{"compound": "TaSn₂/Si(001) stack, with H segregated at the interface", "method": "ML-r2SCAN with HSE06 band edges", "remark": "this method failed a lab check", "electron barrier [eV]": 0.5}
{"compound": "Zr₅Pb₃/InP(001) stack", "method": "ML-r2SCAN with HSE06 band edges", "remark": "this method failed a lab check", "electron barrier [eV]": 0.3}
{"compound": "TaRh₃/AlAs(001) stack", "method": "ML-r2SCAN with HSE06 band edges", "remark": "this method failed a lab check", "electron barrier [eV]": 0.9}
{"compound": "NiSb/Ge(110) stack", "method": "ML-r2SCAN with HSE06 band edges", "remark": "this method failed a lab check", "electron barrier [eV]": 0.6}
{"compound": "ScPt₃/SiGe(110) stack", "method": "ML-r2SCAN with HSE06 band edges", "remark": "this method failed a lab check", "electron barrier [eV]": 0.7}
{"compound": "Ta₂Co/4H-SiC(000-1) stack", "method": "ML-r2SCAN with HSE06 band edges", "remark": "this method failed a lab check", "electron barrier [eV]": 1.5}
{"compound": "ScSe/InP(001) stack", "method": "ML-r2SCAN with HSE06 band edges", "remark": "this method failed a lab check", "electron barrier [eV]": 0.3}
{"compound": "V₃B₂/β-Ga₂O₃(-201) stack", "method": "ML-r2SCAN with HSE06 band edges", "remark": "this method failed a lab check", "electron barrier [eV]": -0.2}
{"compound": "OsO2 on CdSe(0001)", "method": "ML-r2SCAN with HSE06 band edges", "remark": "this method failed a lab check", "electron barrier [eV]": 0.2}
{"compound": "PtGa₂/Si(110) stack", "method": "ML-r2SCAN with HSE06 band edges", "remark": "this method failed a lab check", "electron barrier [eV]": 0.7}
{"compound": "V₂H/InAlAs₂(110) stack", "method": "ML-r2SCAN with HSE06 band edges", "remark": "this method failed a lab check", "electron barrier [eV]": 0.4}
{"compound": "Ni3Ge on SiGe(001)", "method": "ML-r2SCAN with HSE06 band edges", "remark": "this method failed a lab check", "electron barrier [eV]": 0.7}